Estimates for ideal, clean interfaces

{"compound": "I4/mmm La2BiO2 (103) on a P63/mmc Ti3SiC2 (0001) substrate", "method": "surrogate r²SCAN+rVV10", "work of separation [J/m²]": 2.65}
{"compound": "P42/mnm CoGa3 (100) on a P63/mmc Ti3SiC2 (10-12) substrate", "method": "surrogate r²SCAN+rVV10", "work of separation [J/m²]": 2.62}